According to ML-r²SCAN+rVV10, amorphous Hf27Mg25Te40Se8 (remark: a learned potential made the glass) has a density of 6.8 g cm⁻³.
According to ML-r²SCAN+rVV10, ZnO–Ga2O3–WO3 glass (71.9 mol% ZnO, 12.4 mol% Ga2O3, 15.7 mol% WO3) (remark: a learned potential made the glass) has a density of 5.8 g cm⁻³.